Pb2Sc7N6 in P63/mmc by ML-r2SCAN+rVV10 -> cohesion energy calculated with SO coupling 6.0 eV per atom
Hg2YMoO6 in C2/m by ML-r2SCAN+U and HSE06 -> optical anisotropy Δn 0.32
orthorhombic Al₂PdGd in Cmcm, No. 63 by ML-r2SCAN -> bulk modulus 95 GPa
triclinic Mo₈ZnCa₇O₃₂ in P1, No. 1 by ML-HSE06 -> predicted Eg (with SOC) 4.8 eV
monoclinic Be₂SiF₈ in C2/m, No. 12 by ML-r2SCAN shifted to the HSE06 gap -> real part of the complex refractive index at 589 nm 1.35
monoclinic Rh₂Ca₃P₄ in C2/m, No. 12 by ML-r2SCAN -> plasmonic figure of merit −ε′/ε″ at 633 nm 0.1
triclinic Co₂In₃BSbPSe₉ in P1̄, No. 2 by ML-r2SCAN+rVV10 -> highest zone-center longitudinal optical phonon frequency 688 cm⁻¹
tetragonal Ni₂ZrP in I4₁/amd, No. 141 by ML-r2SCAN -> Re(ε) at 633 nm 2
monoclinic MnBa₄Si₂SO₁₂ in C2, No. 5, at 300 K by ML-r2SCAN+U -> median heat-carrier speed 2.4 km/s
cubic Pd₄Zr₂Cu in Fd3̄m, No. 227 by ML-r2SCAN -> lowest plasmon energy 11 eV
ZnAl2SeTe3 in P1 by ML-r2SCAN -> maximum longitudinal piezoelectric strain coefficient 2 pC/N
tetragonal PdCuZr₂LaSr in I4mm, No. 107 by ML-r2SCAN -> N(EF) 0.8 per eV per atom
trigonal NH₄AgMoS₄ in P3̄m1, No. 164 by ML-HSE06 -> reflectance in the transparent region below the gap 0.17
orthorhombic Zn₆Al₂₀La₁₀Sr₃ in Cmmm, No. 65 by ML-r2SCAN -> vl 5.0 km/s
orthorhombic Sr₂CsCl₅ in Immm, No. 71 by ML-r2SCAN+rVV10 shifted to the HSE06 gap -> α at 589 nm (direct transitions only) 0 per μm
a-Bi₄₅Te₄₅In₁₀ by ML-r2SCAN+rVV10 (remark: a learned potential made the glass) -> average bond length d_avg 2.93 Å